Machine-learning estimates, not calculations

Task: estimate the ML-r2SCAN+rVV10 result for cubic Mg2Sn(110)/rhombohedral NaErS2(10-14).
Answer: work of separation 0.64 J/m²

Q: What does ML-r2SCAN+rVV10 give for cubic Co(100)/hexagonal TaSi2(0001)?
A: The work of separation is 5.13 J/m².

Q: What does ML-r2SCAN+rVV10 give for Fd-3m LuIr2(111) on Pm-3m TbZn(111)?
A: The work of separation is 4.56 J/m².

Task: estimate the ML-r2SCAN+rVV10 result for cubic FeCo(110)/tetragonal OsAl2(110) (remark: this method failed a lab check: work of separation).
Answer: work of separation 3.87 J/m²

Task: estimate the ML-r2SCAN+rVV10 result for cubic ErMg(111)/tetragonal CuAu(101).
Answer: work of separation 2.97 J/m²

Q: What does ML-r2SCAN+rVV10 give for tetragonal IrO2(101)/tetragonal Cs2HgO2(001) (remark: this method failed a lab check: work of separation)?
A: The work of separation is 0.54 J/m².

Task: estimate the ML-r2SCAN+rVV10 result for orthorhombic ZrSi2(001)/orthorhombic HfSi2(010).
Answer: work of separation 2.97 J/m²

Task: estimate the ML-r2SCAN+rVV10 result for hexagonal CdS(11-20)/cubic BeS(100).
Answer: work of separation 1.19 J/m²

Task: estimate the ML-r2SCAN+rVV10 result for cubic Nb(100)/cubic Nb3Au(100).
Answer: work of separation 4.44 J/m²

Task: estimate the ML-r2SCAN+rVV10 result for hexagonal Re(0001)/rhombohedral Ga2O3(01-12) (remark: this method failed a lab check: work of separation).
Answer: work of separation 2.47 J/m²

Q: What does ML-r2SCAN+rVV10 give for cubic RhSi(110)/orthorhombic Bi2Al4O9(100) (remark: this method failed a lab check: work of separation)?
A: The work of separation is 0.43 J/m².

Task: estimate the ML-r2SCAN+rVV10 result for cubic PaIr3(111)/orthorhombic BaAg2(011).
Answer: work of separation 2.13 J/m²